# Learned estimates of DFT results

non-crystalline InSbTe (atomic ratio In:Sb:Te = 23:40:37)
functional: ML-r2SCAN with HSE06's shift
remark: a learned potential made the glass; this method failed a lab check
estimated Tauc gap: 0.27 eV

non-crystalline La$_{15.9}$Hf$_{11.7}$Ti$_{6}$W$_{1.8}$O$_{64.6}$
functional: ML-r2SCAN with HSE06's shift
remark: a learned potential made the glass; this method failed a lab check
estimated Tauc gap: 4.48 eV

non-crystalline Si–La–O–N (30.5 at.% Si, 9.1 at.% La, 32 at.% O and 28.4 at.% N)
functional: ML-r2SCAN with HSE06's shift
remark: a learned potential made the glass; this method failed a lab check
estimated Tauc gap: 4.71 eV

non-crystalline AsTeSe (atomic ratio As:Te:Se = 19:29:52)
functional: ML-r2SCAN with HSE06's shift
remark: a learned potential made the glass; this method failed a lab check
estimated Tauc gap: 0.98 eV